Surrogate-model predictions

Formula; Theory; Remark; Ideal work of separation [J m-2]
cubic Ca(110)/HfO2(100) [Pca2_1] interface; ML-r²SCAN+rVV10; this method failed a lab check: work of separation; 1.21
tetragonal NbGa3(112)/trigonal AlPO4(10-10) interface; ML-r²SCAN+rVV10; this method failed a lab check: work of separation; 0.61
orthorhombic BiGaO3(001)/tetragonal K2MgH4(001) interface; ML-r²SCAN+rVV10; -; 0.42
P42/mmc PtS(101) on R-3c Al2O3(01-12); ML-r²SCAN+rVV10; -; 0.79
cubic SrMg(100)/cubic RuAl(110) interface; ML-r²SCAN+rVV10; -; 2.59
orthorhombic Zr3AlN(001)/cubic Ge(100) interface; ML-r²SCAN+rVV10; this method failed a lab check: work of separation; 2.31
SiO2(101) [P4_12_12]/orthorhombic SrCaGe(001) interface; ML-r²SCAN+rVV10; -; 2.88
monoclinic Cu2SnS3(010)/cubic KMgH3(110) interface; ML-r²SCAN+rVV10; -; 1.12